Rough figures, taken from calculations and perturbed at random.

At the approximate HSE06 level, the metastable (0/+) CTL below the CBM for the complex formed by an interstitial hydrogen atom and hafnium on the lanthanum site in A-La2O3 is 4.1 eV.
Turning to Al on Si's site next to a vacancy of N in Si2N2O (Cmc21) (remark: Al_Si–v_N(+2) can rearrange into a lower defect; Al_Si–v_N can rearrange into a lower defect), the approximate HSE06 metastable (+/2+) CTL below the CBM amounts to 5.07 eV.
For the complex formed by tungsten on the hafnium site and sulfur on the oxygen site in monoclinic HfO2 (P21/c) (remark: S_O–W_Hf(+8) may not be converged; the host may rearrange around S_O–W_Hf(+8); a level of S_O–W_Hf may be missing), the metastable (7+/8+) CTL below the CBM expected from approximate HSE06 is 3.85 eV.
In this work, the metastable (0/+) CTL below the CBM for In on Hf's site next to S on O's site in monoclinic HfO2 (P21/c) (remark: a level of In_Hf–S_O may be missing) at the approximate HSE06 level is about 2.73 eV.
Question: For Hf on Si's site next to a vacancy of O in alpha-quartz SiO2 (P3221), what is the metastable (0/+) CTL below the CBM in approximate HSE06? Answer: about 5.59 eV.
For the complex formed by phosphorus on the tellurium site and phosphorus on the tellurium site in zinc-blende CdTe (F-43m) (remark: the host may rearrange around P_Te–P_Te(0); a lower state of P_Te–P_Te(+1) may be missing), approximate HSE06 gives the metastable (0/+) CTL below the CBM as about 0.51 eV.
For the complex formed by the oxygen self-interstitial and silicon on the lanthanum site in hexagonal La2O3, the metastable (-/0) CTL below the CBM expected from approximate HSE06 is 4.09 eV.
This section concerns Ca on Zr's site next to Ta on Zr's site in monoclinic ZrO2 (P21/c) (remark: the host may rearrange around Ca_Zr–Ta_Zr(+1)), whose metastable (0/+) CTL below the CBM in approximate HSE06 is about 3.7 eV.
